{"formula": "CdGa2O4", "sg": "Imma", "case": "Si on Ga's site, in the growth that favours it most", "xc": "ML-r2SCAN with HSE06 band edges", "remark": "further charges may be stable", "defect formation enthalpy with the Fermi energy at midgap [eV]": -0.45}
{"formula": "Mg2SiO4", "sg": "I4/mmm", "case": "Zr on O's site, in the growth that favours it most", "xc": "ML-r2SCAN with HSE06 band edges", "remark": "further charges may be stable", "defect formation enthalpy with the Fermi energy at midgap [eV]": 6.35}
{"formula": "tetragonal ordered ZnSe0.2S0.8", "sg": "I-4m2, no. 119", "case": "Cu_{Zn}, at the defect's most favorable μ limit", "xc": "ML-r2SCAN with HSE06 band edges", "remark": "further charges may be stable", "defect formation enthalpy with the Fermi energy at midgap [eV]": 0.11}
{"formula": "hexagonal O26Si4Sr3Ta6", "sg": "P-62m, no. 189", "case": "Te_{Ta}, at the defect's most favorable μ limit", "xc": "ML-r2SCAN with HSE06 band edges", "remark": "further charges may be stable", "defect formation enthalpy with the Fermi energy at midgap [eV]": 0.58}
{"formula": "tetragonal barium chlorofluoride (BaClF)", "sg": "P4/nmm, no. 129", "case": "Cl_{F}, at the defect's most favorable μ limit", "xc": "ML-r2SCAN with HSE06 band edges", "remark": "further charges may be stable", "defect formation enthalpy with the Fermi energy at midgap [eV]": 1.04}
{"formula": "trigonal Cd2Na14O9", "sg": "P-3, no. 147", "case": "Sr_{Na}, at the defect's most favorable μ limit", "xc": "ML-r2SCAN with HSE06 band edges", "remark": "further charges may be stable", "defect formation enthalpy with the Fermi energy at midgap [eV]": 0.04}
{"formula": "rhombohedral As2K4Zn", "sg": "R-3m, no. 166", "case": "Zn_{As}, at the defect's most favorable μ limit", "xc": "ML-r2SCAN+rVV10 with HSE06 band edges", "remark": "further charges may be stable", "defect formation enthalpy with the Fermi energy at midgap [eV]": 1.36}
{"formula": "tetragonal Hf3O8Sn", "sg": "I-42m, no. 121", "case": "Hf_{Sn}, at the defect's most favorable μ limit", "xc": "ML-r2SCAN with HSE06 band edges", "remark": "further charges may be stable", "defect formation enthalpy with the Fermi energy at midgap [eV]": -0.17}